Surrogate-model predictions for known or invented materials (not calculations).

ML-DD-RSH-CAM run on boron monophosphide [F-43m], Ge(P) (remark: further charges may be stable) finished: acceptor ionization energy (0/−) = 0.3 eV
ML-r2SCAN with HSE06 band edges run on K3VO3S [P21/m], F(S) (remark: further charges may be stable) finished: acceptor ionization energy (0/−) = 4.2 eV
ML-r2SCAN+rVV10 with HSE06 band edges run on ordered AlSb0.5As0.5 [I-42d], C(Sb) (remark: further charges may be stable) finished: acceptor ionization energy (0/−) = 0.0 eV
ML-HSE06 run on As2S3 [P21/c], Cr on As's site (remark: further charges may be stable) finished: acceptor ionization energy (0/−) = 1.8 eV
ML-HSE06 run on ZnCdHgSe3 [P-1], Hg vacancy (remark: further charges may be stable) finished: acceptor ionization energy (0/−) = 0.4 eV
ML-r2SCAN+rVV10 with HSE06 band edges run on rubidium chloroplatinate [Fm-3m], S(Cl) (remark: further charges may be stable) finished: acceptor ionization energy (0/−) = 3.0 eV
ML-r2SCAN+rVV10 with HSE06 band edges run on AgZnInSe3 [Cm], Ge on Se's site (remark: further charges may be stable) finished: acceptor ionization energy (0/−) = 0.6 eV
ML-r2SCAN+rVV10 with HSE06 band edges run on Cu2ZnGeTe3S [Cm], N(S) (remark: further charges may be stable) finished: acceptor ionization energy (0/−) = 0.0 eV